Properties predicted by machine learning for possibly hypothetical materials (not calculations).

* tetragonal Rb2HgSnSe4 [I-42m, tetragonal]: ML-HSEsol optical permittivity ε_opt 5.37